Machine-learning estimates, not calculations

| formula | theory | work of separation [J/m²] |
|---|---|---|
| Ta₂C (10-10)/TiC (100) interface | ML-predicted r²SCAN+rVV10 | 4.64 |